Sb-As-Sn glass (42 at.% As and 9 at.% Sn, balance Sb)
functional: ML-r2SCAN+D3
remark: a learned potential made the glass
ΔE_form: -0.04 eV per atom

LaH8C3O2 (C2/c, #15)
functional: ML-r2SCAN+rVV10
hole effective mass mh*: 3.7 m₀

Os(0001)/1L-PtTe2 contact
functional: ML-r2SCAN+rVV10 with HSE06 band edges
remark: this method failed a lab check
electron Schottky barrier: 1.02 eV

Sr2MgIn(111) slab (P4/mmm, #123)
functional: ML-DFT (r2SCAN)
E_vac − EF: 2.94 eV

Li6CdCl8 (Fm-3m), interstitial Cd
functional: ML-hybrid DFT (HSE06)
remark: further charges may be stable
(1+/0) level relative to the valence band maximum: 3.96 eV

two-layer CdSeO3(H2O) slab
functional: ML-r2SCAN+rVV10
remark: this method failed a lab check
reversible work of separation per unit interface area: 0.256 J/m2

Y6AgTe3Se2 (C2/m)
functional: ML-hybrid DFT (HSE06)
estimated VBM–CBM gap: 0.00 eV

Zr2RuGe2 (C2/m)
functional: ML-DFT (r2SCAN)
plasma energy ħω_p: 2.58 eV